Properties predicted by machine learning for possibly hypothetical materials (not calculations):

Crystal & Symmetry & Case & Theory & γ$_{surf}$ [J/m²] \\
\hline
monoclinic TlCuZn$_{14}$S$_{16}$ & No. 8 & (001) surface plane & ML-r²SCAN & 0.57 \\
monoclinic Eu$_2$Sc$_4$SiSe$_5$ & No. 10 & (101) surface plane & ML-r²SCAN & 0.60 \\